Surrogate-model predictions

Compound	Symmetry	System	Functional	Remark	Result
CuAu-I ordered InGaAs2	-	complex of a Cu atom occupying an In site and In in place of one As atom, an ordered alloy	ML-estimated HSE06	-	binding energy (positive if they attract) (between neutral defects) 1.57 eV
β-Ga2O3	-	one Fe atom in place of a host Ga atom in the first coordination shell of the Hf-on-Ga substitution	surrogate HSE06	-	binding energy (positive if they attract) (Fe_Ga(-1) + Hf_Ga(+1) → Fe_Ga–Hf_Ga(0)) 0.61 eV
silicon	-	N_Si-Na_i pair	ML-HSE06	-	binding energy at E_F = the conduction band's bottom 1.16 eV
monoclinic HfO2	-	complex of a Nb atom occupying a Hf site and W substituting for Hf	ML-HSE06	-	binding energy of the pair in charge state -1 0.08 eV
SiGe, ordered as zinc blende (the real alloy is random)	-	Ru on Ge's site next to interstitial O	estimated HSE06	-	energy gain upon Ru_Ge(+2) + O_i(0) → Ru_Ge–O_i(+2) 0.39 eV
monoclinic ZrO2	-	Sc-on-Zr substitution as a nearest neighbour of substitutional W on the Zr site	estimated HSE06	-	binding energy (positive if they attract) (Sc_Zr(0) + W_Zr(+2) → Sc_Zr–W_Zr(+2)) 0.21 eV
zircon (ZrSiO4)	-	nearest-neighbor pair of Be replacing a Si atom and Al in place of one Zr atom	ML-predicted HSE06	shallow levels aren't counted	-2/-3 charge-state transition energy above the VBM 2.33 eV
hexagonal silicon carbide	P6₃mc	migration of the vanadium interstitial, 4H, q = +2	ML-predicted hybrid DFT (HSE06)	-	migration barrier 3.12 eV
Hf0.5Zr0.5O2 in hafnia's polar orthorhombic form, with Hf and Zr in alternate (001) planes	-	Ga_O-Sc_Hf complex	surrogate HSE06	-	pair binding energy at total charge 0 0.71 eV
wurtzite BeO	-	F_O-Cu_i pair	surrogate HSE06	shallow levels aren't counted	transition level above valence band (+2/0) 5.96 eV
2H-WS2	P63/mmc	complex of a B atom occupying a W site and C in place of one S atom	ML-estimated HSE06	shallow levels aren't counted	-1/-2 ionization level above the VBM 0.93 eV
C	Fd-3m	Si migration by the vacancy mechanism, diamond-cubic, on C's site, paired with a vacancy of C, charge +1	ML-HSE06	-	migration barrier 8.48 eV